Estimates, from a fitted model

For each compound: ML-estimated band-gap energy [eV]; ML-estimated enthalpy of formation from the elements [eV/atom]
Cu2CoSiS3.25Se0.75 is 1.80 -0.55
InSb0.99N0.01 is 0.13 -0.14
Cmc2_1 Ba2ScGaTe5 is 0.99 -1.42
Cs3Bi0.83Sb1.17Cl9 is 2.81 -1.59
CuC0.95O0.05SNI0.01 is 3.75 0.15
Zn2AgB3O7 is 3.89 -2.16
Li0.2Tl1.8TeS is 0.84 -0.34
Cu0.55Ga1.45S2.65 is 2.26 -0.85